Estimated by a model fitted to DFT

fcc Pd(110)/β-Ag2MoO4(110) was studied in ML-estimated r2SCAN+rVV10 (remark: this method failed a lab check: work of separation), where its work of separation equals 1.9 J/m².
cubic YPt3(100)/tetragonal BaMoO4(001) was studied in ML-estimated r2SCAN+rVV10 (remark: this method failed a lab check: work of separation), where its work of separation equals 1.2 J/m².